Estimates, from a fitted model

# ML-estimated nanoindentation hardness [GPa]; ML-estimated formation enthalpy [eV/atom]
Ba2ZrCu2S5, 2.5 -1.66
Be₂.₉₄Zn₀.₀₆N₂, 21 -1.22
Nd₂HfO₅, 8 -3.82
Cu₂Gd₂O₅, 6.4 -2.46
Ag3Pb, 1.9 0.02
LiTi2BiO6, 5.7 -2.65
Co₀.₉₉Cr₁.₀₁FeGe, 6.7 -0.14
HfTiYCoNb, 4.5 -0.18
Rb₂Ni₃As₃HO₁₂, 4.1 -1.59
NaB₆, 23 -0.16
Cr5Sb, 6.8 0.00
La₃Ti₃BS₆N₄, 4.9 -1.81
HgNi₂Se₃, 1.8 -0.32
GaSiW, 9 -0.21
Pb₀.₉Sn₀.₁O₂, 5.4 -1.03
Ba₄Ge₂₃, 2.6 -0.26
Yb₅In₅Al₁₂Fe₄Si₆, 5.2 -0.41
RbCuCSe₃, 1.3 -0.36
CrCuFe, 2.6 0.11
AlGaAg₂Se₄, 2.1 -0.62
ScPS4, 2.4 -1.10
TiCr(BRu)₂, 15 -0.57
LaCo₂, 3.6 -0.10
Nb₉.₅Co₃.₅, 8.0 -0.09
Rh₇Ta₃, 7.1 -0.58
Zr₂ScSn, 4.0 -0.56
Ti₀.₃₅Hf₀.₆₅C, 28 -1.04
DyYbHoGdErPt₅, 4.0 -1.19
Cu₀.₀₅As₁.₉Te₂.₈Se₀.₁, 1.2 -0.05
Zr₄B, 6.1 -0.35
Ce₀.₈La₀.₂Ru₂Si₂, 8 -0.85
Zr₃PBr₃Cl₁₂, 1.1 -1.63